Neural-network predictions for real and hypothetical materials:

CdS0.4375Se0.3125Te0.25/InxAl1−xSb (x = 0.125) interface, strained to GaSb (110) by ML-HSE06 + spin-orbit coupling (remark: this method failed a lab check) → hole barrier from the first layer into the second -1.15 eV
NaBi5As4Pb4O24 (space group P21/m) by ML-r2SCAN → static permittivity 34.5
Ge/GaP1−xSbx (x = 0.75) interface, strained to GaAs (001) by ML-HSE06 + spin-orbit coupling (remark: this method failed a lab check) → electron barrier from the first layer into the second 0.14 eV
Zr5Si3(0001)/Mg4Ta2O9(0001) contact by ML-r2SCAN+rVV10 with HSE06 band edges (remark: this method failed a lab check) → electron barrier 0.91 eV
Sr2FeAsO6 (space group #4) by ML-r2SCAN+U → shear modulus 75 GPa
CuAuSe (space group #21) by ML-r2SCAN+rVV10 → predicted band gap 0.19 eV
Hf3Os20B6 (111) surface (space group #225) by ML-r2SCAN → surface energy 2.75 J/m²
HgxMg1−xTe (x = 0.6875)/Hg0.1875Cd0.8125S0.4375Te0.5625 interface, strained to Hg0.3125Mg0.6875Te (001) by ML-HSE06 + spin-orbit coupling (remark: this method failed a lab check) → hole barrier from the first layer into the second 0.26 eV